1. Ru<sub>5</sub>Si<sub>3</sub> (space group I4/mcm): ML-r²SCAN average linear thermal expansivity at T = 300 K 7.6 ppm/K
2. Zr3SiPb3O10 (space group P63mc): ML-r2SCAN, quasi-harmonic to first order α<sub>V</sub>/3 at 300 K (r2SCAN) 7.4 ppm/K
3. Y<sub>2</sub>TiO<sub>5</sub> (space group Cmcm): ML-r²SCAN average linear thermal expansivity at T = 300 K 6.0 ppm/K
4. PaNiC<sub>2</sub> (space group P4/nmm): ML-r2SCAN, quasi-harmonic to first order α<sub>V</sub>/3 at 300 K (r2SCAN) 7.8 ppm/K
5. Ba5Ir3 (space group P63/mcm): ML-r2SCAN+rVV10, quasi-harmonic to first order α<sub>V</sub>/3 at 300 K (r2SCAN) 15.9 ppm/K
6. La<sub>4</sub>Ga<sub>2</sub>AsAu (space group I-42m): ML-r²SCAN average linear thermal expansivity at T = 300 K 12.0 ppm/K
7. PdSi<sub>26</sub>C<sub>27</sub> (space group F-43m): ML-r2SCAN, quasi-harmonic to first order α<sub>V</sub>/3 at 300 K (r2SCAN) 2.5 ppm/K
8. GeIrO<sub>4</sub> (space group I-4): ML-r2SCAN, quasi-harmonic to first order α<sub>V</sub>/3 at 300 K (r2SCAN) 6.6 ppm/K
9. Zr<sub>3</sub>Sc<sub>3</sub>NbN<sub>8</sub> (space group P2<sub>1</sub>): ML-r2SCAN, quasi-harmonic to first order α<sub>V</sub>/3 at 300 K (r2SCAN) 7.1 ppm/K
10. MgAuBi (space group F-43m): ML-r²SCAN average linear thermal expansivity at T = 300 K 15.8 ppm/K
11. Ba<sub>2</sub>IrO<sub>4</sub> (space group C2/m): ML-r²SCAN average linear thermal expansivity at T = 300 K 11.6 ppm/K
12. CdAlSbTe (space group R3m): ML-r2SCAN+rVV10, quasi-harmonic to first order α<sub>V</sub>/3 at 300 K (r2SCAN) 5.0 ppm/K
13. NbV<sub>2</sub>B<sub>4</sub> (space group Immm): ML-r2SCAN, quasi-harmonic to first order α<sub>V</sub>/3 at 300 K (r2SCAN) 5.4 ppm/K
14. Sr2Cu (space group C2/m): ML-r²SCAN average linear thermal expansivity at T = 300 K 19.0 ppm/K
15. V<sub>3</sub>Pd<sub>2</sub>Pt<sub>10</sub> (space group Pmmm): ML-r²SCAN average linear thermal expansivity at T = 300 K 9.4 ppm/K
16. SrHf<sub>3</sub>C<sub>4</sub> (space group P2/m): ML-r2SCAN, quasi-harmonic to first order α<sub>V</sub>/3 at 300 K (r2SCAN) 6.7 ppm/K